Crystal, Method, Remark, Schottky barrier height for electrons [eV]
monolayer WSe2 on Ni(100), ML-r²SCAN+rVV10 with HSE06 band edges, this method failed a lab check, 0.8
monolayer MoSSe (S side down) on VN(100), ML-r²SCAN+rVV10 with HSE06 band edges, this method failed a lab check, 0.2
monolayer InSe on Pd(111), ML-r²SCAN+rVV10 with HSE06 band edges, this method failed a lab check, 0.7
monolayer phosphorene on ZrTe2, ML-r²SCAN+rVV10 with HSE06 band edges, this method failed a lab check, 1.1
Bi2Te3 monolayer on a Pd(100) electrode, ML-r²SCAN+rVV10 with HSE06 band edges, this method failed a lab check, -0.4
WSSe monolayer (S side down) on an Ir(110) electrode, ML-r²SCAN+rVV10 with HSE06 band edges, this method failed a lab check, 0.8
monolayer HfSe2 on PdTe2, ML-r²SCAN+rVV10 with HSE06 band edges, this method failed a lab check, 0.3
BiOBr monolayer on a NbN(100) electrode, ML-r²SCAN+rVV10 with HSE06 band edges, this method failed a lab check, -0.8
SnO monolayer on a TaS2 electrode, ML-r²SCAN+rVV10 with HSE06 band edges, this method failed a lab check, 3.3
monolayer GaTe on CoSi2(111), ML-r²SCAN+rVV10 with HSE06 band edges, this method failed a lab check, 1.3
monolayer TiS3 on VN(100), ML-r²SCAN+rVV10 with HSE06 band edges, this method failed a lab check, 0.1
SnS monolayer on a Ru(0001) electrode, ML-r²SCAN+rVV10 with HSE06 band edges, this method failed a lab check, 0.8
monolayer SnSe2 on Cu(111), ML-r²SCAN+rVV10 with HSE06 band edges, this method failed a lab check, 0.0
PdS2 monolayer on an Ag(110) electrode, ML-r²SCAN+rVV10 with HSE06 band edges, this method failed a lab check, 0.4
h-BN monolayer on a Cu3Au(111) electrode, ML-r²SCAN+rVV10 with HSE06 band edges, this method failed a lab check, 3.3
WS2 monolayer on a Ru(10-10) electrode, ML-r²SCAN+rVV10 with HSE06 band edges, this method failed a lab check, 0.9
monolayer SnSe2 on Cu(100), ML-r²SCAN+rVV10 with HSE06 band edges, this method failed a lab check, 0.1
PtSe2 monolayer on a TiTe2 electrode, ML-r²SCAN+rVV10 with HSE06 band edges, this method failed a lab check, 0.9
monolayer GaSe on PdBi2, ML-r²SCAN+rVV10 with HSE06 band edges, this method failed a lab check, 0.5
monolayer α-In2Se3 (octahedral In down) on 1T-TaS2, ML-r²SCAN+rVV10 with HSE06 band edges, this method failed a lab check, 0.0
BiOCl monolayer on an AuAl2(111) electrode, ML-r²SCAN+rVV10 with HSE06 band edges, this method failed a lab check, -0.4
BiOCl monolayer on a Sn(100) electrode, ML-r²SCAN+rVV10 with HSE06 band edges, this method failed a lab check, -0.2
HfSe2 monolayer on a Ni(111) electrode, ML-r²SCAN+rVV10 with HSE06 band edges, this method failed a lab check, 0.2
PtTe2 monolayer on an Os(0001) electrode, ML-r²SCAN+rVV10 with HSE06 band edges, this method failed a lab check, 1.0